Learned estimates of DFT results for known or invented materials (not calculations).

When the a-SiO2/a-HfO2 interface with Tb–Te oxide interlayer (cation ratio 75:25) is calculated with ML-r²SCAN (remark: a learned potential made the glass; this method failed a lab check; the HfO2 is largely crystalline), the V_th shift is -0.435 V.
We ran ML-r2SCAN+rVV10 on Al (111) [Fm-3m]/GaAs (111)A [F-43m], coincidence cell 2 (remark: this method failed a lab check) and found that its interfacial work of separation is 1.21 J/m2.
We ran ML-r2SCAN+rVV10 on 1L-WSSe (Se side down) supported on Al (110) and found that its energy per unit area to separate the interface into unrelaxed slabs is 0.48 J/m2.
We ran ML-r2SCAN+rVV10 on Zn4Ga6Cu3Pd2 (space group Pbam, orthorhombic) and found that its shear modulus of elasticity is 42.6 GPa.
We ran ML-r2SCAN+rVV10 on the (01-18) surface of Ag3Sc3TiTe8 (space group R-3m) and found that its E_surf is 0.44 J/m2.
We ran ML-r²SCAN on the Si (100)/W2B interface, with As segregated at the interface and found that its interface energy is 1.61 J/m2.
When the (310) face of W5YSi2 (space group I4/mcm, tetragonal) is calculated with ML-r²SCAN, the E_surf is 2.54 J/m2.
When K2GeSe3 (space group P-1, triclinic) is calculated with ML-r2SCAN+rVV10, the B_0 is 17.7 GPa.
When monolayer SnS on TiN(110) is calculated with ML-r2SCAN+rVV10, the energy per unit area to separate the interface into unrelaxed slabs is 3.32 J/m2.
When Ir(001) on La2SiO5(−101) (X1 oxyorthosilicate structure) is calculated with ML-r2SCAN+rVV10 (remark: this method failed a lab check), the interfacial work of separation is 1.43 J/m2.
When the (101) face of CaY2HfSe6 (space group C2/c, monoclinic) (from the bulk band edges) is calculated with ML-HSE06, the IP is 5.94 eV.
We ran ML-DD-RSH-CAM on a missing S atom in MnBiSb3SeS6 (space group P1, triclinic) (remark: further charges may be stable) and found that its (+1/0) defect level above the top of the valence band is 1.00 eV.